Task: estimate the ML-r²SCAN+rVV10 result for Tl (0001) on top of orthorhombic perovskite-structured SrHfO3 (001) (remark: this method failed a lab check).
Answer: ideal work of separation 0.6 J/m^2